Surrogate-model predictions

Compound; Method; Work of separation [J/m²]
Pnma Ni2Si(100) on Fm-3m Al(111); ML-r2SCAN+rVV10; 3.55
film of monoclinic YTaO4(001) on orthorhombic BiVO4(010); ML-r2SCAN+rVV10; 1.75